Machine-learning estimates, not calculations

Crystal  Space group  Case  Method  Result
BN (boron nitride)  F-43m, No. 216  nearest-neighbor Cu(i)–V(B) pair  ML-hybrid DFT (HSE06)  binding energy (positive if they attract) (between neutral defects) 7.58 eV
CaF2  Fm-3m  Se on F's site next to Se on F's site  surrogate hybrid DFT (HSE06)  binding energy (positive if they attract) (Fermi level at mid-gap) 1.45 eV
wurtzite GaN  P63mc  Cl on N's site next to P on N's site  surrogate hybrid DFT (HSE06)  binding energy (positive if they attract) (between neutral defects) 0.1 eV
CuAu-I ordered In0.5Ga0.5As  -  nearest-neighbor N(As)–Mo(Ga) pair, ordered arrangement of the alloy atoms  ML-predicted hybrid DFT (HSE06)  binding energy (positive if they attract) (between neutral defects) 0.31 eV